These calculated values have been blurred a little, so none is exact

* bixbyite Sc2O3, Ti atom at an interstitial site [+4]: approximate r2SCAN (remark: r2SCAN's barrier changed by -0.44 eV from the smaller supercell to the larger, so it may not be converged in the cell's size; In r2SCAN a form with the displaced host atom further from the guest, or the host further rearranged, lies up to 0.1 eV below the lowest compact form) rate-limiting migration barrier (in all three dimensions) 1.29 eV